Task: estimate the ML-r²SCAN+rVV10 result for Rb4TlCl3 (space group Cmmm, no. 65).
Answer: c-axis hole effective mass 1.56 m0

Task: estimate the ML-r²SCAN+U result for CuRuTaO6 (space group Pc).
Answer: c-axis hole effective mass 4.2 m0

Q: What does ML-r2SCAN give for Bi3PdGa5O14 (space group P321)?
A: The c-axis hole effective mass is 3.7 m0.

Q: What does ML-r²SCAN+U give for SrTeIrO6 (space group P312, no. 149)?
A: The c-axis hole effective mass is 8.3 m0.

Q: What does ML-r²SCAN+rVV10 give for K5AgO2Se (space group P21/c, no. 14)?
A: The c-axis hole effective mass is 11.9 m0.

Q: What does ML-r2SCAN give for Li4In3SiBS10 (space group P-1)?
A: The c-axis hole effective mass is 2.09 m0.

Task: estimate the ML-r2SCAN result for Na3Ca7Er14CuTe30 (space group Cmmm).
Answer: c-axis hole effective mass 1.18 m0

Q: What does ML-r²SCAN+rVV10 give for CCu3CsN2O (space group P212121, no. 19)?
A: The c-axis hole effective mass is 3.3 m0.

Task: estimate the ML-r2SCAN result for Li2PbF6 (lithium hexafluoroplumbate(IV)) (space group P63mc, no. 186).
Answer: c-axis hole effective mass 8.4 m0

Q: What does ML-r2SCAN give for CsMgTlHgF6 (space group P4/mmm, no. 123)?
A: The c-axis hole effective mass is 4.6 m0.

Task: estimate the ML-r2SCAN result for CoSiGe2PN6 (space group C2/c, no. 15).
Answer: c-axis hole effective mass 2.01 m0

Task: estimate the ML-r²SCAN+rVV10 result for As2Te2S (space group R-3m, no. 166).
Answer: c-axis hole effective mass 0.37 m0